Estimates, from a fitted model

ML-estimated thermal conductivity k [W/(m K)]:
AgLaTi2S6 0.64
SnS2O8 3.4
InAsS3 1.1
HgAsS0.92In0.08O3F7 [P2_1/c, #14] 0.9
Ca3BiSb 1.3
Na4SiSeS3 1.0
Er2V2H7 12
RbLu3H10 3.6
Zn0.52Mg0.48Se 4.9
Sc0.7Zr0.42Ir0.98Sb0.9 [F-43m, #216] 6.0
Tm4Rh2O9 3.6
Sb5B9 65
Mg2GaAgS4 1.6
Ni1.5Pd0.5SnP 28
Cs2Mn2H4C6O14 1.7
Dy3Bi5O12 1.5
PtBr2 (platinous bromide) [Pnnm, #58] 3.4
Sn2Ge3Te6 0.8
NiCl 13
RbAg2I3 0.16
YbCr2CuO8 2.7
Tl3SbSe3 0.32
ordered Zr0.875Ti0.125O2 3.4
RbSrF3 (rubidium strontium fluoride) 2.4